# Estimates from a network trained on simulations for real and hypothetical materials (not calculations)

* CaSbAs [P63/mmc], As migration by the interstitial mechanism, path: the easiest: ML-r²SCAN+rVV10 on a learned potential's paths migration barrier 0.3 eV
* silver aluminum disulfide (AgAlS2) [I-42d], interstitial silver diffusion, ion charge: 1, path: the easiest: ML-HSE06 on a learned potential's paths migration barrier 0.1 eV
* zinc metatitanate (ZnTiO3) [C2/c], V_{Zn} migration, ion charge: 2, path: the easiest: ML-r²SCAN on a learned potential's paths migration barrier 0.7 eV
* face-centered cubic ruthenium metal, interstitial ruthenium diffusion, path: the easiest: ML-HSE06 on a learned potential's paths migration barrier 0.5 eV
* Co5O8 [P-3m1], V_{O} migration, ion charge: 2, path: the easiest: ML-HSE06 on a learned potential's paths migration barrier 2.0 eV
* Al3C [Pm-3m], interstitial aluminum diffusion, ion charge: 1, path: the easiest: ML-HSE06 on a learned potential's paths migration barrier 0.5 eV
* Sc6Ta2Te9As2O35 [Pnma], V_{O} migration, ion charge: 2, path: the easiest: ML-HSE06 on a learned potential's paths migration barrier 0.8 eV
* sodium germanate (Na2GeO3) [P21/c], interstitial sodium diffusion, ion charge: 1, path: the easiest: ML-r²SCAN on a learned potential's paths migration barrier 0.3 eV